Approximate values from a learned model:

1. Sc7C3N3 [No. 186]: ML-DFT (r2SCAN) vibrational free energy at 50 K 67 meV per atom
2. Ag29Te7PdS39 [No. 87]: ML-DFT (r2SCAN) vibrational free energy at 50 K 28 meV per atom